Surrogate-model predictions

Task: estimate the surrogate hybrid DFT (HSE06) result for a pair made of substitutional Hf and Mn at an interstitial site in silicon (remark: shallow levels aren't counted).
Answer: ε(+1/0) − Ev 1.04 eV

Q: What does ML-predicted hybrid DFT (HSE06) give for a pair made of Y on the Si site and Cu at an interstitial site in α-quartz silica (remark: shallow levels aren't counted)?
A: The ε(0/-2) − Ev is 6.7 eV.

Q: What does surrogate hybrid DFT (HSE06) give for Li on Zr's site next to a vacancy of O in HfZrO4 (Pc) (an ordered alloy)?
A: The pairing energy (energy released on pairing) for (Li_Zr–V_O)^{-2} from Li_Zr^{-3} + V_O^{+1} is 1.23 eV.

Q: What does ML-predicted hybrid DFT (HSE06) give for a pair made of Cr at an interstitial site and Cu at an interstitial site in hafnia (Pca2_1)?
A: The pairing energy (energy released on pairing) for neutral defects is 0.95 eV.